At the ML-r²SCAN+U level, NiSO4 (space group Pmn21) shows an electron effective mass along [001] of 18.2 mₑ.
At the ML-r²SCAN level, Rb2SeOF4 (space group Cmcm) shows an electron effective mass along [001] of 3.7 mₑ.
At the ML-r²SCAN level, CaGd2O4 (space group Pnma) shows an electron effective mass along [001] of 1.29 mₑ.
According to ML-r²SCAN+rVV10, SnSr3S4 (space group Pmmm) has an electron effective mass along [001] of 2.17 mₑ.
According to ML-r²SCAN+rVV10, C2H4S2I2 (space group P21/c) has an electron effective mass along [001] of 1.58 mₑ.
According to ML-r²SCAN, AgAlSiO4 (space group I-4) has an electron effective mass along [001] of 0.48 mₑ.
At the ML-r²SCAN+U level, MnHgCsF6 (space group Imma) shows an electron effective mass along [001] of 2.16 mₑ.
According to ML-r²SCAN+rVV10, ScYSe3 (space group Pmmn) has an electron effective mass along [001] of 1.03 mₑ.
According to ML-r²SCAN+rVV10, BaSn2Br6 (space group P-31m) has an electron effective mass along [001] of 0.97 mₑ.
At the ML-r²SCAN+rVV10 level, K3Mg2PaS6 (space group C2/m) shows an electron effective mass along [001] of 21.7 mₑ.
At the ML-r²SCAN level, F2SbP (space group I-42d) shows an electron effective mass along [001] of 1.18 mₑ.
At the ML-r²SCAN level, Be31ZnO32 (space group Fmm2) shows an electron effective mass along [001] of 0.57 mₑ.
At the ML-r²SCAN level, Zn2Sc6Te4O23 (space group P21212) shows an electron effective mass along [001] of 0.66 mₑ.
According to ML-r²SCAN+rVV10, Sr2PI (space group R-3m) has an electron effective mass along [001] of 0.44 mₑ.
At the ML-r²SCAN+U+rVV10 level, BiTlCl3 (space group P32) shows an electron effective mass along [001] of 0.68 mₑ.
At the ML-r²SCAN level, AgCaAsO4 (space group P63/m) shows an electron effective mass along [001] of 0.42 mₑ.